At the ML-r²SCAN+rVV10 level, In2Sc2SiS8 (C2) shows a shear modulus of 19.8 GPa.

At the ML-r²SCAN level, AlRuFe7Ti3 (P3m1) shows a shear modulus of 84 GPa.

At the ML-r²SCAN level, Ga2Al3Ti (Cmmm) shows a shear modulus of 56 GPa.

At the ML-r²SCAN level, GaCrMoC (P-6m2) shows a shear modulus of 107 GPa.

According to ML-r²SCAN, AlRhScLi (F-43m) has a shear modulus of 48.7 GPa.

At the ML-PBEsol level, Mg4TiCu5Pd6 (Pm) shows a shear modulus of 46.8 GPa.

According to ML-r²SCAN+U+rVV10, In3CoO6 (R3) has a shear modulus of 78 GPa.

According to ML-r²SCAN, Mn2Ge5 (C2/m) has a shear modulus of 45.1 GPa.

At the ML-r²SCAN+rVV10 level, B2H20C11Cl2O6 (R3c) shows a shear modulus of 5.4 GPa.

At the ML-r²SCAN+U level, WFe5Y9O21 (Cm) shows a shear modulus of 56 GPa.

At the ML-r²SCAN level, Ru3NbZr2 (P-6m2) shows a shear modulus of 61 GPa.

At the ML-r²SCAN level, Rh3Ti2Y (P4/mmm) shows a shear modulus of 51 GPa.

At the ML-r²SCAN+U level, NiCr4VCa2O13 (P2_1/m) shows a shear modulus of 80 GPa.

At the ML-PBEsol level, SmCeCa3Sr3Ge4 (I4/mmm) shows a shear modulus of 28.1 GPa.

At the ML-r²SCAN+rVV10 level, Co3RhMn (R3m) shows a shear modulus of 95 GPa.

At the ML-r²SCAN+U level, Y2As2O7 (C2/m) shows a shear modulus of 38.1 GPa.

According to ML-r²SCAN+rVV10, PuI3 (C2/m) has a shear modulus of 7.5 GPa.

According to ML-r²SCAN, SnAg2SrF8 (Pmmm) has a shear modulus of 18.8 GPa.

At the ML-r²SCAN level, Pd8Zr (P-1) shows a shear modulus of 58 GPa.

According to ML-r²SCAN, YMnCuS4 (Imma) has a shear modulus of 29.1 GPa.

According to ML-r²SCAN, InMnSc2 (P4/mmm) has a shear modulus of 38.9 GPa.

At the ML-r²SCAN level, Ti3InC2 (P63/mmc) shows a shear modulus of 125 GPa.

At the ML-r²SCAN+rVV10 level, BeInAsSe (R3m) shows a shear modulus of 34.1 GPa.

According to ML-r²SCAN, Sn3Co15Fe4Zn2 (Cm) has a shear modulus of 68 GPa.